AlO0.33N0.78/single-layer MoS2 interface; ML-r²SCAN with hybrid band edges (remark: a learned potential made the glass; this method failed a lab check); electron barrier 1.58 eV
Ti0.6Al0.4O1.31N0.33/Ge interface; ML-r²SCAN with hybrid band edges (remark: a learned potential made the glass; this method failed a lab check); electron barrier 1.17 eV
Hf0.6Ta0.4O2.2/GaN interface; ML-r²SCAN with hybrid band edges (remark: a learned potential made the glass; this method failed a lab check); electron barrier 1.59 eV
Si0.9Mg0.1O1.9/4H-SiC interface; ML-r²SCAN with hybrid band edges (remark: a learned potential made the glass; this method failed a lab check); electron barrier 2.89 eV
La0.9Ge0.1O0.94N0.4/4H-SiC interface; ML-r²SCAN with hybrid band edges (remark: a learned potential made the glass; this method failed a lab check); electron barrier -0.22 eV
P0.9Si0.1O2.45/4H-SiC interface; ML-r²SCAN with hybrid band edges (remark: a learned potential made the glass; this method failed a lab check); electron barrier 4.67 eV
SixHf1−xO2 (x = 0.7)/4H-SiC interface; ML-r²SCAN with hybrid band edges (remark: a learned potential made the glass; this method failed a lab check); electron barrier 2.24 eV
Dy2O3/SiGe interface; ML-r²SCAN with hybrid band edges (remark: a learned potential made the glass; this method failed a lab check; 4f levels left out); electron barrier 1.82 eV
Be0.7Sn0.3O1.3/4H-SiC interface; ML-r²SCAN with hybrid band edges (remark: a learned potential made the glass; this method failed a lab check); electron barrier -0.54 eV
ZrO1.45N0.36/4H-SiC interface; ML-r²SCAN with hybrid band edges (remark: a learned potential made the glass; this method failed a lab check); electron barrier -0.19 eV
Hf0.6Sc0.4O1.8/GaN interface; ML-r²SCAN with hybrid band edges (remark: a learned potential made the glass; this method failed a lab check); electron barrier 1.82 eV
Pr0.9Al0.1O1.5/GaN interface; ML-r²SCAN with hybrid band edges (remark: a learned potential made the glass; this method failed a lab check; 4f levels left out); electron barrier 1.58 eV